Estimated by a model fitted to DFT

I-42m Cu2CdSiTe4(001) with a P4/mmm FePt(001) overlayer
functional: surrogate r2SCAN+rVV10
remark: this method failed a lab check: work of separation
work of separation (WoS): 2.4 J m⁻²

Fd-3m C(110) with a Cmcm CaAg(111) overlayer
functional: surrogate r2SCAN+rVV10
remark: this method failed a lab check: work of separation
work of separation (WoS): 2.17 J m⁻²

F-43m ZnS(110) on I-42m Cu2ZnGeSe4(001)
functional: surrogate r2SCAN+rVV10
work of separation (WoS): 0.45 J m⁻²

P213 CoSi(110) with a Pm-3m LuMg(100) overlayer
functional: surrogate r2SCAN+rVV10
work of separation (WoS): 3.61 J m⁻²

Pm-3m BaMoO3(100) with a P63/mmc Mg(0001) overlayer
functional: surrogate r2SCAN+rVV10
work of separation (WoS): 1.61 J m⁻²

P-4m2 Si3Ge(112) [diamond structure (110)] with a F-43m CuBr(110) overlayer
functional: surrogate r2SCAN+rVV10
work of separation (WoS): 1.21 J m⁻²

F-43m ZnSe(110) with a Fm-3m LiBr(110) overlayer
functional: surrogate r2SCAN+rVV10
work of separation (WoS): 0.66 J m⁻²

R-3m PtCoO2(01-12) with a P6/mmm LaZn5(10-10) overlayer
functional: surrogate r2SCAN+rVV10
work of separation (WoS): 2.77 J m⁻²

P63mc BeO(10-10) with a Fm-3m HfB12(111) overlayer
functional: surrogate r2SCAN+rVV10
remark: this method failed a lab check: work of separation
work of separation (WoS): 1.94 J m⁻²

I4/mcm BaTe2(100) with a P63/mmc Nb2AlC(10-10) overlayer
functional: surrogate r2SCAN+rVV10
remark: this method failed a lab check: work of separation
work of separation (WoS): 1.05 J m⁻²

Im-3m Mo(110) on Fm-3m CoSi2(110)
functional: surrogate r2SCAN+rVV10
work of separation (WoS): 4.78 J m⁻²

Pm-3m ZrRh3(110) with an I-4 Zr3Te(100) overlayer
functional: surrogate r2SCAN+rVV10
work of separation (WoS): 4.54 J m⁻²

I4/mcm Hf2Si(001) with a P4/mmm MnAl(001) overlayer
functional: surrogate r2SCAN+rVV10
work of separation (WoS): 4.11 J m⁻²

P63/mmc CrSb(0001) on P4/mmm TiAl(101)
functional: surrogate r2SCAN+rVV10
work of separation (WoS): 2.31 J m⁻²

I4/mcm Mo2B(001) with a Fm-3m InTe(100) overlayer
functional: surrogate r2SCAN+rVV10
work of separation (WoS): 2.45 J m⁻²

P63/mmc Hf(10-10) on P4/mmm CoPt(001)
functional: surrogate r2SCAN+rVV10
work of separation (WoS): 5.3 J m⁻²